# ML estimates for known or invented materials (not first-principles results)

Calculations on AgTi2S4 in Fd-3m with ML-r2SCANh yield a predicted E_g of 0.00 eV. Calculations on hexagonal ScZrSe3 in P-6c2 with ML-r2SCAN yield an unscreened plasma frequency of 2.41 eV.